Estimated by a model fitted to DFT

Crystal & Symmetry & System & Theory & Binding energy (positive if they attract) (between neutral defects) [eV] \\
\hline
α-Al2O3 & R-3c & C on Al's site next to Se on O's site & estimated HSE & 1.88 \\